Estimated by a model fitted to DFT

| crystal | symmetry | system | method | remark | result |
|---|---|---|---|---|---|
| sinoite (Si2N2O) | - | first-neighbour pair formed by an extra H atom between lattice sites and Mo at a site normally held by Si | ML-estimated HSE06 | shallow levels aren't counted | (+1/0) level measured from the valence band maximum 3.39 eV |
| 2H-WS2 | P63/mmc | Ba_W-C_S pair | estimated HSE06 | shallow levels aren't counted | transition level for 0/-1 relative to the VBM 0.69 eV |
| C | Fd-3m | P on C's site next to interstitial Li | surrogate HSE06 | shallow levels aren't counted | transition level above valence band (+2/0) 2.85 eV |
| wurtzite GaN | P63mc | substitutional Br on the N site next to an interstitial Be atom | ML-HSE06 | shallow levels aren't counted | +4/+2 thermodynamic level (from VBM) 1.98 eV |
| monoclinic ZrO2 | - | single W atom replacing Zr directly beside substitutional Y on the Zr site | estimated HSE06 | shallow levels aren't counted | ε(+1/0) − E_V 3.16 eV |
| β-Si3N4 | - | Hf on Si's site next to interstitial Fe | surrogate HSE06 | shallow levels aren't counted | (0/-1) level measured from the valence band maximum 4.45 eV |
| fluorite CaF2 | - | Si atom occupying a Ca site paired with a Ni atom at an interstitial site | surrogate HSE06 | shallow levels aren't counted | ε(+3/+2) referenced to the valence band edge 3.88 eV |
| zinc-blende BAs | - | Y on the B sublattice paired with one In atom in place of a host B atom at nearest-neighbour distance | ML-predicted HSE06 | shallow levels aren't counted | (+1/0) level measured from the valence band maximum 0.01 eV |
| 4H-SiC | P63mc | O substituting for Si next to S in place of one C atom | surrogate HSE06 | shallow levels aren't counted | +2/+1 ionization level above the VBM 1.74 eV |
| wurtzite ZnO | - | substitutional Nb on the Zn sublattice beside a C atom occupying an O site | ML-HSE06 | shallow levels aren't counted | +3/+2 level relative to the VBM 0.41 eV |
| wurtzite AlN | P63mc | Ga atom occupying an Al site paired with a Mn atom occupying an Al site | surrogate HSE06 | shallow levels aren't counted | thermodynamic charge transition level (+1/0) from the valence band 1.33 eV |
| cubic BN | - | Se_N-V_N pair | ML-predicted HSE06 | shallow levels aren't counted | ε(+1/0) − E_V 3.38 eV |
| hexagonal La2O3 | P-3m1 | Na_i-O_i complex | ML-HSE06 | shallow levels aren't counted | E(+1/-1) − E_VBM 2 eV |
| litharge-type SnO | - | Si_O-Zn_Sn pair | ML-estimated HSE06 | shallow levels aren't counted | +4/+2 level relative to the VBM 0.23 eV |
| wurtzite BeO | - | Sc at a site normally held by Be and an extra Co atom between lattice sites on neighbouring sites | ML-HSE06 | shallow levels aren't counted | transition level above valence band (+1/0) 6.29 eV |
| zinc-blende InP | - | nearest-neighbor pair of a Ga_P substitution and substitutional Ga on the In sublattice | surrogate HSE06 | shallow levels aren't counted | +2/+1 thermodynamic level (from VBM) 0.13 eV |